Calculated results with some random noise added

approximate HSE06 gives a Zn atom occupying an Al lattice site adjacent to a Hf atom occupying an Al lattice site in alpha-Al2O3 (space group R-3c, #167) a binding energy of the complex (positive means attraction) for Hf_Al^+1 + Zn_Al^+1 ⇌ (Hf_Al–Zn_Al)^+2 of -0.29 eV.
approximate HSE06 predicts that a Ga monovacancy adjacent to a S atom occupying a N lattice site in wurtzite GaN (space group P6_3mc, #186) (remark: S_N–v_Ga can rearrange into a lower defect) has an E(-1/0) - E_VBM of 1.29 eV.
approximate HSE06 gives a Hf monovacancy adjacent to a S atom occupying an O lattice site in monoclinic HfO2 (remark: the host may rearrange around S_O–v_Hf(+4); S_O–v_Hf(0) can rearrange into a lower defect; S_O–v_Hf can rearrange into a lower defect) an E(0/+4) - E_VBM of 2.27 eV.
approximate HSE06 predicts that C on Si's site next to interstitial Na in α-quartz SiO2 (space group P3221) (remark: C_Si–Na_i can rearrange into a lower defect) has a binding energy of the complex (positive means attraction) for C_Si^+1 + Na_i^+1 ⇌ (C_Si–Na_i)^+2 of -0.51 eV.
approximate r2SCAN predicts that diffusion of interstitial He in NiSi (space group Pnma, #62) (orthorhombic) has a migration barrier along [0 1 0] of 0.73 eV.
approximate r2SCAN gives diffusion of the Hf_B-V_B complex in BN (space group F-43m, #216) (zinc-blende, doubly negative) a barrier to long-range migration in three dimensions of 5.37 eV.
approximate HSE06 predicts that B on Mg's site next to a vacancy of O in MgO (space group Fm-3m) (remark: B_Mg–v_O can rearrange into a lower defect) has a binding energy of the complex (positive means attraction) for neutral defects of 0.63 eV.
approximate HSE06 predicts that an O monovacancy adjacent to an O monovacancy in monoclinic ZrO2 (space group P2_1/c, #14) has a binding energy of the complex (positive means attraction) for V_O^0 + V_O^+1 ⇌ (V_O–V_O)^+1 of 0.17 eV.
approximate HSE06 gives a H interstitial defect adjacent to an As monovacancy in zinc-blende AlAs (space group F-43m, #216) an E_CBM - E(-1/0) of 0.42 eV.
approximate HSE06 predicts that a F interstitial defect adjacent to a F interstitial defect in Si-I has a binding energy of the complex (positive means attraction) for neutral defects of 2.04 eV.
approximate HSE06 predicts that diffusion of interstitial S in Y3Al5O12 (space group Ia-3d, #230) (garnet, doubly positive) has a barrier to long-range migration in three dimensions of 1.04 eV.
approximate HSE06 predicts that Mg on Ga's site next to a vacancy of P in zinc-blende GaP (space group F-43m) (remark: v_P can rearrange into a lower defect) has a binding energy of the complex (positive means attraction) for Mg_Ga^-1 + V_P^+3 ⇌ (Mg_Ga–V_P)^+2 of 1.39 eV.
approximate HSE06 gives diffusion of interstitial Ge in ZnTe (space group F-43m, #216) (zinc-blende, net charge 0) (remark: The lowest form's or the saddle's largest moves, in the smaller cell and then in HSE06, add up to over 0.8 Å, so HSE06's value is less sure) a barrier to long-range migration in three dimensions of 0.33 eV.
approximate HSE06 gives diffusion of interstitial F in CdTe (space group F-43m, #216) (zinc-blende, singly negative) a barrier to long-range migration in three dimensions of 0.92 eV.
approximate r2SCAN gives diffusion of interstitial Sn in InP (space group F-43m, #216) (zinc-blende, doubly positive) a barrier to long-range migration in three dimensions of 0.51 eV.
approximate HSE06 gives a substitutional Si atom adjacent to a substitutional Mg atom in C (space group Fd-3m, #227) a binding energy of the complex (positive means attraction) for neutral defects of 2.25 eV.